Read every value below as a machine-learned estimate of what the stated method would give, not as a calculation or measurement. Some random noise has been added.

For reference, the ML-hybrid DFT (HSE06) binding energy of the complex (positive means attraction) for neutral defects for a Pt_Si-Ru_i pair in diamond cubic Si is 1.9 eV.
In the case of a dopant-vacancy complex of composition SnSV in diamond cubic Si (Fd-3m), the total binding energy (neutral cluster relative to all its separate neutral parts, positive if bound) from ML-hybrid DFT (HSE06) is 3.9 eV.
For reference, the ML-hybrid DFT (HSE06) binding energy (positive if they attract) (between neutral defects) for Ni on Ge's site next to interstitial Hf in diamond-cubic Ge (Fd-3m) is 2.3 eV.
The ML-hybrid DFT (HSE06) binding energy (positive if they attract) (between neutral defects) for Sn on Si's site next to interstitial Ni in zinc-blende SiGe (F-43m, an ordered alloy) is 0.21 eV.
In this work, the trap binding energy (last interstitial only, all species neutral, positive if trapped) for diamond-cubic Ge (Fd-3m) containing an interstitial Na atom attached to the PV complex at the ML-hybrid DFT (HSE06) level is about 1.9 eV.
Density functional theory with ML-hybrid DFT (HSE06) puts the binding energy of the complex (energy cost of separating the pair) for neutral pair from neutral constituents for the complex formed by a substitutional Hf impurity at the Si site and a W interstitial in zinc-blende SiGe (ordered alloy structure) at 1.1 eV.
What does ML-hybrid DFT (HSE06) give for the binding energy Eb (energy released on pairing) for neutral defects of the tantalum–fluorine complex (Ta_Si–F_i) in Si-I? 2.30 eV.
